Estimates, from a fitted model

# ML-estimated electron affinity χ [eV]; ML-estimated total thermal conductivity [W/(cm K)]; ML-estimated formation enthalpy [eV/atom]; ML-estimated indentation hardness [GPa]
InAgSe1.27S0.73 | 4.82 0.0067 -0.48 1.39
La0.3Dy0.7N0.94 | 2.67 0.0367 -1.77 12.1
LiAg2Cl3 | 3.47 0.00444 -1.09 0.204
Se5Cu | 4.64 0.0154 -0.04 1.07
GaH5CI3N2 | 3.31 0.0122 -0.39 1.22
orthorhombic Cu3Br3N (No. 62) | 4.01 0.0077 -0.21 1.08